Formula; Symmetry; System; Theory; Ionization potential [eV]
KNaZnO₂; C2/c, monoclinic; (10-2) slab, from the bulk band edges; ML-hybrid DFT (HSE06); 4.16
Ga8Hg2Sb8SeS; Pbcm; (120) surface, from the bulk band edges; ML-hybrid DFT (HSE06); 4.84